# Output of a DFT surrogate (not simulated directly)

Q: What does ML-r²SCAN give for cubic ErNiSb (F-43m, #216)?
A: The high-frequency dielectric constant is 16.7.

Q: What does ML-r²SCAN with HSE06's shift give for a-Te0.47Ga0.27Se0.22Ge0.04 (remark: a learned potential made the glass; this method failed a lab check)?
A: The estimated Tauc gap energy E_T is 0.84 eV.

Q: What does ML-r²SCAN give for the orthorhombic BaRuO3(102) surface (Pnma, #62)?
A: The CO adsorption energy (r2SCAN) is -1.98 eV.

Task: estimate the ML-r²SCAN result for orthorhombic Y2AuP (Amm2, #38).
Answer: estimated energy gap 0.00 eV

Q: What does ML-r²SCAN give for PbCd2TiO6 (R3)?
A: The static dielectric constant ε_0 is 26.5.

Q: What does ML-r²SCAN give for In in Mo at 450 K?
A: The intergranular segregation free energy is -0.95 eV.

Task: estimate the ML-HSE result for Mg6Ta3Co3Te2O24 (P1) (remark: without LO-TO splitting).
Answer: highest optical phonon frequency at Γ 852 cm⁻¹

Task: estimate the ML-HSE06 + spin-orbit coupling result for the HgxCd1−xTe (x = 0.625)/Zn0.125Cd0.875Se0.25Te0.75 heterojunction on CdSe0.5Te0.5(001) (remark: this method failed a lab check).
Answer: E_v(Hg0.625Cd0.375Te) - E_v(Zn0.125Cd0.875Se0.25Te0.75) 0.47 eV

Q: What does ML-r²SCAN+rVV10 give for cubic Rb2NaSbCl6 (Fm-3m, #225)?
A: The formation energy is -1.82 eV atom⁻¹.

Q: What does ML-r²SCAN give for the rhombohedral W8Ir(2-1-13) surface (R-3, #148)?
A: The surface formation energy is 3.36 J/m².

Task: estimate the ML-r²SCAN+rVV10 with HSE06 band edges result for a tetragonal PdHg(111) contact to trigonal BaSb2O6(11-20) (remark: this method failed a lab check).
Answer: n-type barrier height 1.74 eV

Task: estimate the ML-r²SCAN result for rhombohedral Y16Hf15GeO56 (R-3m, #166).
Answer: r2SCAN-calculated ε_inf 4.29

Q: What does ML-r²SCAN+rVV10 with HSE06 band edges give for tetragonal AgAlSe2(110) on columbite CaNb2O6(100)?
A: The E_v(AgAlSe2) - E_v(CaNb2O6) is 1.56 eV.

Task: estimate the ML-r²SCAN result for triclinic H6C18I4Br6N2O3 (P1, #1).
Answer: effective hole mass 4.5 mₑ

Task: estimate the ML-r²SCAN result for rhombohedral Sc3Ru4Sn (R-3m, #166).
Answer: G 74 GPa

Q: What does ML-r²SCAN, quasi-harmonic to first order give for hexagonal Pu5Ir6 (P63/mcm, #193)?
A: The r²SCAN orientation-averaged coefficient of linear thermal expansion at room temperature is 10.1 ×10⁻⁶ K⁻¹.

Task: estimate the ML-r²SCANh result for MoO3 (P21/c).
Answer: static dielectric constant ε_0 39.9

Q: What does ML-r²SCAN give for monoclinic KRbHf7O15 (C2/m, #12) (temperature: 300)?
A: The isotope-pure κ_ph at room temperature, averaged over directions (BTE, r2SCAN) is 3.5 W/(m K).

Task: estimate the ML-r²SCAN+rVV10 result for monoclinic LiZnInCl4 (P21/m, #11).
Answer: effective hole mass 1.39 mₑ

Task: estimate the ML-r²SCAN result for tetragonal ZrRh5Al4 (P4/mmm, #123).
Answer: formation energy -1.09 eV atom⁻¹

Q: What does ML-r²SCAN give for CuGa4 (I4/mmm)?
A: The ω_p is 8.57 eV.

Task: estimate the ML-r²SCAN result for rhombohedral Be2TiO4 (R-3, #148).
Answer: high-frequency dielectric constant 3.52

Task: estimate the ML-r²SCAN result for KBe2P3O10 (C2/c).
Answer: effective hole mass 11.8 mₑ

Task: estimate the ML model of a dielectric-dependent hybrid + spin-orbit coupling result for β-Al0.5In0.25Ga1.25O3/β-AlIn0.25Ga0.75O3 on β-Al1.25In0.25Ga0.5O3(010) (remark: this method failed a lab check).
Answer: E_v(β-Al0.5In0.25Ga1.25O3) - E_v(β-AlIn0.25Ga0.75O3) 0.20 eV